Neural-network predictions for known or invented materials (not calculations).

CrMn2Se6 in C2/m, No. 12 by ML-r2SCAN+rVV10 -> Drude plasma energy ħΩ_p 2.18 eV
Ba5Ca5Mg12Sn6Sr2 in P42/mnm, No. 136 by ML-r2SCAN -> Drude plasma energy ħΩ_p 1.60 eV
Ca6SnZn5 in Cmmm, No. 65 by ML-r2SCAN -> Drude plasma energy ħΩ_p 4.36 eV
Ge2PtTb in Immm, No. 71 by ML-r2SCAN -> Drude plasma energy ħΩ_p 3.39 eV